Estimates for ideal, clean interfaces

I4/mmm In(101)/P63/mmc CaIn2P2(0001) junction
functional: ML-r2SCAN+rVV10
remark: this method failed a lab check: work of separation
work of interfacial separation: 1.43 J/m2

P312 SrGeTeO6(11-22)/R-3m RbLaS2(0001) junction
functional: ML-r2SCAN+rVV10
work of interfacial separation: 0.34 J/m2

F-43m BP(100) on Cmce KO(010)
functional: ML-r2SCAN+rVV10
work of interfacial separation: 0.75 J/m2

P4/mmm TaRu(110)/I-42d MgGeP2(110) junction
functional: ML-r2SCAN+rVV10
remark: this method failed a lab check: work of separation
work of interfacial separation: 3.05 J/m2

R3m InSe(0001) on P63/mmc SrIn2P2(0001)
functional: ML-r2SCAN+rVV10
work of interfacial separation: 0.71 J/m2

Pnnm RuAs2(101) on F-43m GaN(100)
functional: ML-r2SCAN+rVV10
work of interfacial separation: 3.06 J/m2

Im-3m Ta(100)/Pm-3m HoMg(100) junction
functional: ML-r2SCAN+rVV10
work of interfacial separation: 2.88 J/m2

Cmcm BaPd(010)/P42/mnm SnO2(100) junction
functional: ML-r2SCAN+rVV10
remark: this method failed a lab check: work of separation
work of interfacial separation: 1.36 J/m2

R-3 CaSnO3(10-14)/F-43m Li2AgSb(110) junction
functional: ML-r2SCAN+rVV10
work of interfacial separation: 0.98 J/m2

Pm-3m FeRh(110)/Fm-3m SrSe(100) junction
functional: ML-r2SCAN+rVV10
remark: this method failed a lab check: work of separation
work of interfacial separation: 1.41 J/m2

I4/mcm CoSn2(110)/Pm-3m SrTiO3(100) junction
functional: ML-r2SCAN+rVV10
remark: this method failed a lab check: work of separation
work of interfacial separation: 0.8 J/m2

Fm-3m NdTe(100)/P63/mmc Mg(0001) junction
functional: ML-r2SCAN+rVV10
work of interfacial separation: 0.83 J/m2

P3121 Te(10-10) on I4/mmm Ba2ZnN2(001)
functional: ML-r2SCAN+rVV10
work of interfacial separation: 0.65 J/m2

P-421c Pd4S(100)/Im-3m Nb(110) junction
functional: ML-r2SCAN+rVV10
work of interfacial separation: 4.49 J/m2

Fm-3m Pt(100)/Fm-3m Pb(111) junction
functional: ML-r2SCAN+rVV10
work of interfacial separation: 3.35 J/m2

Cmcm ScGe2(021)/Pm-3m RuAl(110) junction
functional: ML-r2SCAN+rVV10
work of interfacial separation: 3.28 J/m2

Fm-3m Al(111) on P3121 Se(10-10)
functional: ML-r2SCAN+rVV10
remark: this method failed a lab check: work of separation
work of interfacial separation: 1.51 J/m2

R-3m PtCoO2(0001) on I41/a ZrGeO4(001)
functional: ML-r2SCAN+rVV10
remark: this method failed a lab check: work of separation
work of interfacial separation: 2.74 J/m2

CuZn(110) on ReB2(11−20) (rhenium diboride structure)
functional: ML-r2SCAN+rVV10
remark: this method has passed no lab check, and failed one on pairs that react
work of separation (WoS): 3.69 J/m2

Pm-3m Pd3Sn(110)/P4/nmm PrOI(001) junction
functional: ML-r2SCAN+rVV10
remark: this method failed a lab check: work of separation
work of interfacial separation: 0.62 J/m2

I41/amd MoB(001)/I4/mcm Cr5B3(112) junction
functional: ML-r2SCAN+rVV10
work of interfacial separation: 5.25 J/m2

P-3m1 ZrSe2(0001)/P21/c LaVO4(010) junction
functional: ML-r2SCAN+rVV10
work of interfacial separation: 0.26 J/m2

C2/m Nb2Se(100)/I41md NbP(101) junction
functional: ML-r2SCAN+rVV10
work of interfacial separation: 2.1 J/m2

Fm-3m LaSb(100)/R3c ZnSnO3(11-20) junction
functional: ML-r2SCAN+rVV10
remark: this method failed a lab check: work of separation
work of interfacial separation: 1.7 J/m2